These calculated values have been blurred a little, so none is exact

Si-I, Zn on Si's site next to interstitial H | approximate HSE06 | binding energy (attraction positive) for Zn_Si(-2) + H_i(+1) → Zn_Si–H_i(-1) 2.09 eV
α-Al2O3, single Zn atom replacing Al adjacent to the C_Al substitutional defect | approximate HSE06 | binding energy of the complex formed via C_Al(+1) + Zn_Al(-1) → C_Al–Zn_Al(0) 0.95 eV
c-In2O3, Mg occupying one In site and Hf on the In sublattice on neighbouring sites | approximate HSE06 | association energy for Hf_In(+1) + Mg_In(0) → Hf_In–Mg_In(+1) 0.54 eV
ZB GaAs, nearest-neighbour pair of Si occupying one As site and one Mg atom in place of a host Ga atom | approximate HSE06 | binding energy (positive if they attract) (Fermi level at the conduction band's bottom) -1.06 eV
C-type Y2O3, Zr_Y-V_Y pair | approximate HSE06 (remark: the host may rearrange around Zr_Y–v_Y(+1)) | binding energy (attraction positive) for Zr_Y(+1) + v_Y(0) → Zr_Y–v_Y(+1) 0.24 eV
monoclinic HfO2 (P21/c), La in place of one Hf atom paired with N substituting for O | approximate HSE06 (remark: La_Hf–N_O(+2) has rearranged away from the named sites; the host may rearrange around La_Hf–N_O(+2); the host may rearrange around N_O(+3)) | binding energy (positive if they attract) (La_Hf(-1) + N_O(+3) → La_Hf–N_O(+2)) 1.3 eV
zircon, ZrSiO4, F_O-La_Zr complex | approximate HSE06 | energy lowering upon pairing, F_O(+1) + La_Zr(0) → F_O–La_Zr(+1) 0.4 eV
hexagonal La2O3 (P-3m1), N on O's site next to Sr on La's site | approximate HSE06 | binding energy (attraction positive) for N_O(-1) + Sr_La(-1) → N_O–Sr_La(-2) 0.44 eV
α-quartz SiO2 (P3221), Cu interstitial beside C on the O site | approximate HSE06 (remark: the host may rearrange around C_O–Cu_i(-3); C_O–Cu_i(-3) may not be converged; the host may rearrange around Cu_i(-1)) | binding energy (positive if they attract) (C_O(-2) + Cu_i(-1) → C_O–Cu_i(-3)) 0.39 eV
wurtzite AlN, complex of the Ti-on-Al substitution and the Zr-on-Al substitution at nearest-neighbour separation | approximate HSE06 | binding energy (positive if they attract) (Ti_Al(-1) + Zr_Al(0) → Ti_Al–Zr_Al(-1)) 1.06 eV
bulk 2H-WSe2, vacancy on the W site beside an O_Se substitution | approximate HSE06 | binding energy (positive if they attract) (Fermi level at mid-gap) 0.51 eV
HfZrO4 (Pc), F on O's site next to a vacancy of Zr, an ordered alloy | approximate HSE06 (remark: F_O–v_Zr(+1) can rearrange into a lower defect; the host may rearrange around F_O–v_Zr(+1); F_O–v_Zr can rearrange into a lower defect; v_Zr(0) can rearrange into a lower defect; the host may rearrange around v_Zr(0); v_Zr can rearrange into a lower defect) | binding energy (Fermi level at the host's own trapped hole's level) 0.86 eV